Approximate values: calculated results with some random noise added.

In the approximate hybrid DFT (HSE06) description of Li at an interstitial site adjacent to a Hf vacancy (Li_i–V_Hf) in monoclinic HfO2 (remark: the host may rearrange around v_Hf–Li_i(0); the host may rearrange around v_Hf(0)), the association energy (neutral defects, positive = bound) is 5.63 eV.
Note on migration of the Re_Au–V_Au pair in Au: activation energy for diffusion with approximate DFT (r2SCAN) is 1.85 eV.
If you need the association energy (Sc_Hf⁻ + Ta_Hf⁴⁻ → (Sc_Hf-Ta_Hf)⁵⁻, positive = bound) for Ta replacing Hf adjacent to Sc replacing Hf (Ta_Hf–Sc_Hf) in polar orthorhombic HfO2 (Pca2_1) (remark: some electrons of Sc_Hf–Ta_Hf(-5) may be the host's own; Sc_Hf–Ta_Hf(-5) may not be converged; some electrons of Ta_Hf(-4) may be the host's own), approximate DFT (r2SCAN) gives about -0.29 eV.
The short answer is that the approximate r²SCAN+rVV10 with HSE06 band edges valence band offset (SbI3 relative to MoTeS) for monolayer MoTeS stacked on monolayer antimony triiodide (remark: this method failed a lab check: barrier for holes) is about -0.37 eV.
Applied to N replacing O adjacent to In replacing Hf (N_O–In_Hf) in baddeleyite-type HfO2, approximate DFT (r2SCAN) gives the ΔE relative to the closest pair (lowest found, q = -2, d = 4.36 Å) as -0.23 eV.
The approximate hybrid DFT (HSE06) number for the (−/4−) CTL above the VBM of P on Si's site next to Si on Hf's site in HfSiO4 (I41/amd) (remark: P_Si–Si_Hf(-4) may not be converged; the host may rearrange around P_Si–Si_Hf(-4)) is about 5.78 eV.
Based on approximate DFT (r2SCAN), the 3D migration energy E_m (upper bound) for migration of the Ge_Al–V_Al pair in corundum Al2O3 (q = -2) is estimated at about 2.1 eV.
Property: association energy (neutral defects, positive = bound); system: a Te vacancy adjacent to Na replacing Cd (V_Te–Na_Cd) in CdTe; approximate hybrid DFT (HSE06) value: 1.76 eV.
